These calculated values have been blurred a little, so none is exact

formula	system	method	remark	result
4H-SiC	P occupying one C site and Sc at a site normally held by Si on neighbouring sites	approximate HSE06	-	binding energy (positive if they attract) (P_C(+1) + Sc_Si(-1) → P_C–Sc_Si(0)) 0.78 eV
B4 ZnO	Li-on-Zn substitution directly beside the Ga-on-Zn substitution	approximate HSE06	Li_Zn probably holds its hole too weakly here	binding energy for E_F pinned at the conduction band's bottom 0.44 eV
rhombohedral LiTaO3	Au_i in the +3 charge state	approximate r2SCAN	-	migration enthalpy (in all three dimensions) 2.23 eV
wurtzite GaN	In on Ga's site next to Sc on Ga's site	approximate HSE06	-	pair binding energy (In_Ga(0) + Sc_Ga(0) → In_Ga–Sc_Ga(0)) -0.02 eV
fcc Cu	interstitial F atoms	approximate r2SCAN	-	migration barrier (in all three dimensions) 0.1 eV
wurtzite AlN	complex of B on the Al site and Ca substituting for Al	approximate HSE06	-	thermodynamic +1/0 level above the valence band -0.09 eV
α-Al2O3	interstitial Cu beside Zn on the Al site	approximate HSE06	the host may rearrange around Zn_Al–Cu_i(-2); Zn_Al–Cu_i can rearrange into a lower defect; the host may rearrange around Cu_i(-1)	binding energy of the -2 complex 0.24 eV
monoclinic HfO2	N-on-O substitution and a single Ti atom replacing Hf side by side	approximate HSE06	the host may rearrange around N_O(+3)	fixed-charge binding energy for N_O(+3) + Ti_Hf(0) → N_O–Ti_Hf(+3) 1.68 eV